crystal & space group & system & theory & remark & result \\
\hline
a-C65Y29N6 (mass density 2.801 g cm⁻³) & - & - & ML-r²SCAN+rVV10 & a learned potential made the glass & Young's modulus of elasticity 213 GPa \\
Ag3Au4F16Na & I4/mcm, tetragonal & at a temperature of 300 K & ML-DFT-r2SCAN & - & lattice thermal conductivity κ_l in the absence of isotopic disorder 0.85 W/(m K) \\
amorphous Hf55Zr45 oxynitride with 8% N & - & - & ML-r²SCAN with HSE06's shift & a learned potential made the glass; this method failed a lab check & estimated band gap energy by the Tauc method 4.22 eV \\
Ca(001) on Si-ended W5Si3(110) (W5Si3 structure) & - & - & ML-r²SCAN+rVV10 & this method failed a lab check & interfacial work of separation 2.08 J/m2 \\
CMg2N4Ti & R-3m, rhombohedral & C self-interstitial & ML-DFT-HSE06 & further charges may be stable & ε(+1/0) − E_v 1.53 eV \\
VSn2 on GaAs(110) & - & - & ML-r²SCAN with HSE06 band edges & this method failed a lab check & Schottky barrier Φ_n 0.78 eV \\
Fe20In3Mg2Ti25 & P-31m, trigonal & - & ML-DFT-r2SCAN & - & bulk modulus B_0 116 GPa \\
W (110)/Pd-terminated PdCoO2 (0001) & - & - & ML-r²SCAN+rVV10 & this method failed a lab check & interfacial work of separation 5.86 J/m2 \\